At the ML-r2SCAN meta-GGA level, rhombohedral Zn(NO3)2 in R-3 shows a predicted gap slope with log volume of 0.80 eV. According to ML-r2SCAN meta-GGA, hexagonal ZrNi2Zn3 in P6/mmm has an elastic constant (C11) of 231 GPa. At the ML-r2SCAN meta-GGA level, rhombohedral Co4PdGe2 in R-3m shows a bulk over shear modulus of 2.79. According to ML-r2SCAN+SOC, K15Na3Ag2S10 in I41/a has a valence spin splitting of 0.00 meV.